Estimates, from a fitted model

For each compound: ML-estimated highest Raman-active frequency [wavenumbers]; ML-estimated Debye temperature θ_D [K]; ML-estimated thermal conductivity [W/m·K]; ML-estimated incompressibility [GPa]
Li2FeSiF9 is 820 436 2.40 44.0
BrNO is 1500 148 2.28 8.7
ClISn is 220 137 0.67 21.5
As0.055Nb0.861N2 is 1000 607 10.7 238
As5In3K8Te3Zn2 is 230 187 0.87 22.9
InAs0.38P0.62 is 320 276 17.6 64
Ti0.26Nb0.74N is 580 546 49.5 292
CsTaSi3O9 is 1200 437 2.45 81
Ru2Sb2Yb is 260 225 12.7 102
La2IrAl8 is 360 383 20.3 85
Ag2In2Rb2S4Se is 330 185 0.56 27.6
Ga0.05Sn0.95Se2 is 250 182 3.63 32.4
Ni0.92Fe0.08Br2 is 270 164 2.45 20.1
As2Pr4Te3 is 190 224 1.33 57
Na2NiO6V is 870 389 2.89 54
Ba0.78Eu0.22ZrO3 is 720 487 3.04 146
zinc monoiodide (F-43m) is 210 142 2.56 20.7
Sr3Ni1.9Al0.1O7 is 690 391 1.96 119
Ba2Bi2Cu3O2 is 350 194 3.48 55
CaCd3P4Zn2 is 300 302 1.96 65
AgBrTe2 is 170 133 0.55 25.0
AuBiGa is 180 158 16.8 72
Na2Ta2V (P-3m1) is 340 202 20.5 43.9
Ba2O14Ti7 is 780 521 1.66 132
Br6Cs2Pb is 190 109 0.424 11.2
(NH4)2OsCl6 is 2300 226 1.62 14.9
Zn3S4 is 390 323 2.48 66
CsF3Li is 440 214 1.17 26.3
CdSnBr6 is 210 143 0.76 15.6
Ca0.84Nd0.16Ga6 (Pm-3m) is 270 282 18.6 61
C6CrLiN6Rb2 (Fm-3m) is 2200 247 1.42 22.5
RhSSi is 500 508 14.7 153